ML-DFT-r2SCAN predicts that PuC (plutonium monocarbide) [Fm-3m] has an αV/3 at 300 K of 9.0 ppm/°C. ML-DFT-r2SCAN gives Al24GaSn7 [P21/c] an αV/3 at 300 K of 17.6 ppm/°C. ML-DFT-r2SCAN predicts that Ca8Al5ZnGaIr8 [Cmmm] has an αV/3 at 300 K of 10.7 ppm/°C. ML-r2SCAN, quasi-harmonic to first order predicts that La2Th2O7 [Fd-3m] has a r²SCAN orientation-averaged coefficient of linear thermal expansion at 300 K of 9.2 ppm/°C. ML-r2SCAN+rVV10 predicts that CsInGa4Sb6 [Pnnm] has an αV/3 at 300 K of 10.8 ppm/°C. ML-r2SCAN, quasi-harmonic to first order gives Y3MnZn [Pmm2] a r²SCAN orientation-averaged coefficient of linear thermal expansion at 300 K of 12.3 ppm/°C. ML-r2SCAN, quasi-harmonic to first order predicts that Cu2GeO4 [Fd-3m] has a r²SCAN orientation-averaged coefficient of linear thermal expansion at 300 K of 7.4 ppm/°C. ML-r2SCAN, quasi-harmonic to first order predicts that ScCo3N4 [Cm] has a r²SCAN orientation-averaged coefficient of linear thermal expansion at 300 K of 4.5 ppm/°C.